| Formula | Symmetry | Method | Result |
|---|---|---|---|
| Pt4Ag3Si2 | C2/m, monoclinic | ML-r2SCAN meta-GGA | elastic stiffness constant C12 140 GPa |
| ordered Mg0.75Cd0.25S | Pm-3m, cubic | ML-r2SCAN+SOC | conduction-band spin splitting Δc 0.0 meV |